Surrogate-model predictions for real and hypothetical materials (not calculations).

Compound	Space group	Theory	Remark	Result
amorphous Se51Bi44Zr5 oxide	-	ML-r2SCAN+rVV10	a learned potential made the glass	density 6.31 g/cm³
Ni3Sn2Al2	I4/mmm, No. 139	ML-r2SCAN meta-GGA	-	bulk modulus 114 GPa